Surrogate-model predictions

Calculations on Ni(111) on top of TeO2(101) with ML-estimated r²SCAN+rVV10 (remark: this method failed a lab check: a work of adhesion's change between two substrates) yield a work of separation of 1.36 J/m².
Calculations on P63/mmc Ta2AlC(0001) on P-1 CaGe2O5(010) with ML-estimated r²SCAN+rVV10 (remark: this method failed a lab check: work of separation) yield a work of separation of 2.3 J/m².
With ML-estimated r²SCAN+rVV10, we obtain for a cubic Laves phase YRh2(111)/corundum-type Mg4Nb2O9(0001) stack (remark: this method failed a lab check: work of separation) a work of separation of 2.49 J/m².
With ML-estimated r²SCAN+rVV10, we obtain for a rhombohedral Bi2Se3(0001)/cubic Cs2PbCl6(111) stack a work of separation of 0.2 J/m².
Calculations on P4/nmm BaHCl(001) on Fm-3m MnO(100) with ML-estimated r²SCAN+rVV10 yield a work of separation of 0.48 J/m².
With ML-estimated r²SCAN+rVV10, we obtain for P-31c Ti3O(0001) on Fm-3m Ni(111) a work of separation of 5.63 J/m².
Calculations on a cubic ThO2(111)/tetragonal AgLaOS(001) stack with ML-estimated r²SCAN+rVV10 yield a work of separation of 0.76 J/m².
With ML-estimated r²SCAN+rVV10, we obtain for a C15 PrPt2(100)/cubic Fe(100) stack a work of separation of 3.51 J/m².
With ML-estimated r²SCAN+rVV10, we obtain for an orthorhombic YGe(001)/hexagonal NiSb(10-10) stack a work of separation of 1.59 J/m².
With ML-estimated r²SCAN+rVV10, we obtain for a B2 NdCd(100)/full-Heusler Co2FeAl(110) stack a work of separation of 3.1 J/m².
With ML-estimated r²SCAN+rVV10, we obtain for I4/mcm Nb5Si3(110) on Pm-3n V3Sb(100) a work of separation of 4.12 J/m².
With ML-estimated r²SCAN+rVV10, we obtain for AgMg(110) on top of YF3(001) (remark: this method failed a lab check: a work of adhesion's change between two substrates) a work of separation of 0.68 J/m².
Calculations on a body-centered cubic W(111)/orthorhombic ScSi(010) stack with ML-estimated r²SCAN+rVV10 yield a work of separation of 3.59 J/m².
With ML-estimated r²SCAN+rVV10, we obtain for a TiSi2(001) (Fddd)/tetragonal AgInS2(110) stack (remark: this method failed a lab check: work of separation) a work of separation of 1.39 J/m².
With ML-estimated r²SCAN+rVV10, we obtain for Fm-3m Rb2S(110) on P63/mmc YSF(10-10) a work of separation of 0.7 J/m².
Calculations on P-3m1 CaZn2P2(0001) on Cmcm Ta3N5(001) with ML-estimated r²SCAN+rVV10 yield a work of separation of 1.41 J/m².